crystal & space group & case & functional & remark & result \\
\hline
orthorhombic barium indium tin oxide Ba$_{2}$In$_{2}$Sn$_{3}$O$_{8}$ & P222, No. 16 & - & ML-r²SCAN0 & - & optical dielectric constant 4.5 \\
tetragonal lithium tantalum oxide LiTaO$_{3}$ & P4/mbm, No. 127 & vacancy on the tantalum sublattice (VTa), in the growth environment that most promotes this defect & ML-r²SCAN with HSE06 band edges & further charges may be stable & defect formation energy E^f for a mid-gap Fermi level 5.3 eV \\
PbSiO3 & P2/c & - & ML-r2SCAN & - & conduction-band effective mass 0.8 mₑ \\
tetragonal scandium cadmium germanide Sc$_{2}$CdGe$_{2}$ & P4/mbm, No. 127 & (201) facet & ML-r2SCAN & - & specific surface energy 1.1 J m⁻² \\